Surrogate-model predictions

* hexagonal RhTe(10$\bar{1}$0) on tetragonal NbBO$_{4}$(100): ML-r²SCAN+rVV10 (remark: this method failed a lab check: work of separation) work of separation per unit area 0.43 J m-2
* C2/c Pd5B2(100) on Pnma TlAgTe(100): ML-r²SCAN+rVV10 (remark: this method failed a lab check: work of separation) work of separation per unit area 1.68 J m-2
* Hf(0001) on CaWO4(001) (scheelite structure): ML-r²SCAN+rVV10 (remark: this method failed a lab check: a work of adhesion's change between two substrates) interface separation energy 2.16 J m-2
* monoclinic Ni$_{3}$Sn$_{4}$(100) on cubic LiF(100): ML-r²SCAN+rVV10 (remark: this method failed a lab check: work of separation) work of separation per unit area 0.49 J m-2
* cubic ErSb(100) on hexagonal WN(10$\bar{1}$0): ML-r²SCAN+rVV10 work of separation per unit area 1.23 J m-2
* I4/m Nb5Te4(100) on Fm-3m ZrC(100): ML-r²SCAN+rVV10 work of separation per unit area 0.35 J m-2
* P6/mmm AlB2(0001) on P42/mmc PtS(112): ML-r²SCAN+rVV10 (remark: this method failed a lab check: work of separation) work of separation per unit area 2.57 J m-2
* cubic V(110) on tetragonal Ti$_{5}$Te$_{4}$(100): ML-r²SCAN+rVV10 work of separation per unit area 1.6 J m-2
* hexagonal Mg(10$\bar{1}$0) on rhombohedral NaHoS$_{2}$(10$\bar{1}$4): ML-r²SCAN+rVV10 (remark: this method failed a lab check: work of separation) work of separation per unit area 0.7 J m-2
* cubic Ta(110) on cubic InP(110): ML-r²SCAN+rVV10 (remark: this method failed a lab check: work of separation) work of separation per unit area 2.91 J m-2
* tetragonal Nb$_{5}$Te$_{4}$(110) on cubic HoTl(100): ML-r²SCAN+rVV10 work of separation per unit area 1.79 J m-2
* tetragonal TiAl$_{3}$(112) on orthorhombic LaRh(010): ML-r²SCAN+rVV10 work of separation per unit area 2.05 J m-2
* Fm-3m TiC(100) on P63/mmc Ti3AlC2(0001): ML-r²SCAN+rVV10 work of separation per unit area 4.07 J m-2
* tetragonal Sn(101) on orthorhombic RuB$_{2}$(100): ML-r²SCAN+rVV10 work of separation per unit area 1.92 J m-2
* cubic Nb$_{3}$Pt(100) on orthorhombic LaRh(010): ML-r²SCAN+rVV10 work of separation per unit area 2.82 J m-2
* Fm-3m HoAs(100) on Fm-3m PaAs(100): ML-r²SCAN+rVV10 work of separation per unit area 2.01 J m-2